| Compound | Symmetry | Theory | Poisson's ratio |
|---|---|---|---|
| CuTl₂ZrHf₂Y₂ | Amm2 | ML-r²SCAN | 0.279 |
| Al₄MnDy₂Ge₂ | I4/mmm | ML-r²SCAN | 0.206 |
| Ni5Al | P-62m | ML-r²SCAN | 0.320 |
| B10H6Br4Cl2PbN2 | P-4b2 | ML-r²SCAN+rVV10 | 0.308 |
| CaGe3Te4 | Cmmm | ML-r²SCAN+rVV10 | 0.223 |
| SrCaPdSi2 | I-4m2 | ML-r²SCAN | 0.271 |
| ZnCu4Al3 | R-3m | ML-r²SCAN | 0.341 |
| GaCoCrMg | R3m | ML-r²SCAN | 0.235 |
| Fe₆Na₅O₁₂ | P-1 | ML-r²SCAN+U | 0.275 |
| MoVLaO₆ | P-31c | ML-r²SCAN+U | 0.350 |
| Mo₃V | Cmme | ML-r²SCAN | 0.313 |
| MnRuSrB₂ | I-4m2 | ML-r²SCAN | 0.237 |
| Al₁₂In₇La₂ | P-3 | ML-r²SCAN | 0.372 |
| CaNi2Ga2 | P4/nmm | ML-r²SCAN | 0.381 |
| HfZr5Zn4Sn13Rh2 | P-1 | ML-r²SCAN | 0.286 |
| K3SnAs3 | Cm | ML-r²SCAN+rVV10 | 0.274 |
| BaSi15 | P-6m2 | ML-r²SCAN | 0.227 |
| Zn₂OS | Cmc2₁ | ML-r²SCAN | 0.345 |
| Y₅In₃Ga₂P₂Ir₅Rh | Pmm2 | ML-r²SCAN | 0.332 |
| Cs₄Te₂Ir₃Au₃S₃ | P1 | ML-r²SCAN | 0.321 |
| GaMnMoC | P-3m1 | ML-r²SCAN | 0.254 |
| YAlOSe2 | P4/nmm | ML-r²SCAN+rVV10 | 0.284 |
| Cr₂SrS₄ | P2₁/m | ML-r²SCAN+rVV10 | 0.259 |
| ScAlF6 | R-3 | ML-r²SCAN | 0.100 |